1. strontium tantalum oxynitride (#40): ML-HSE06 hybrid DFT predicted band gap Eg 2.16 eV
2. Cd6BeMgTe8 (#4), interstitial tellurium (Te_{i}) diffusion, path: the easiest: ML-r2SCAN+rVV10 on a learned potential's paths migration barrier Em 0.22 eV
3. Ba6SiP4 (#63), (130) face: ML-r2SCAN+rVV10 work function φ 2.47 eV
4. amorphous As23Te77: ML-r2SCAN+D3 (remark: a learned potential made the glass) predicted bandgap without tail states 0.89 eV